Predictions of a model fitted to DFT for materials that may not exist (not simulated directly):

Calculations on a CuMo gate electrode on amorphous HfSiO4 with ML-r2SCAN (remark: a learned potential made the glass) yield a W_sep (unrelaxed) of 0.97 J/m^2.
With ML-r2SCAN, we obtain for an InMg gate electrode on amorphous Al2O3 (remark: a learned potential made the glass; this method failed a lab check) a metal gate effective work function of 3.47 eV.
With ML-r2SCAN, we obtain for ErSi/Ga2AsSb(110) a specific interface energy γi of -0.04 J/m^2.
With ML-r2SCAN+rVV10 with HSE06 band edges, we obtain for Se on Cd's site in MgZn3CdSe5 (space group P1) (in the growth that favours it most) (remark: further charges may be stable) an E_form (EF at midgap) of 1.62 eV.
Calculations on monolayer MoS2 on WSi2(110) with ML-r2SCAN+rVV10 yield a Wad (unrelaxed) of 0.95 J/m^2.
With ML-r2SCAN, with HSE06's ε∞, we obtain for In3FeO6 (space group Cmc21, no. 36) a static relative permittivity of 14.0.
With ML-r2SCAN, we obtain for Nb10Si5BW3 (space group P63/mcm, no. 193) a predicted electronic band gap of 0.00 eV.
With ML-r2SCAN+rVV10, we obtain for bilayer SnPO3F (remark: this method failed a lab check) a work of separation W_sep of 0.312 J/m^2.
Calculations on cubic HfC(100)/rhombohedral Bi2Te3(0001) with ML-r2SCAN+rVV10 with HSE06 band edges (remark: this method failed a lab check) yield a Schottky barrier Φn of -0.74 eV.
With ML-r2SCAN, we obtain for a (2 1 2)-oriented surface of MgZn2Al (space group P4/mmm, no. 123) a work function Φ of 3.99 eV.
Calculations on Ge2TeS (space group R3m, no. 160) with ML-HSE06 yield an ε∞ of 11.6.
Calculations on V2Mo3Cr (space group Cmmm) with ML-r2SCAN yield a plasma energy of 6.36 eV.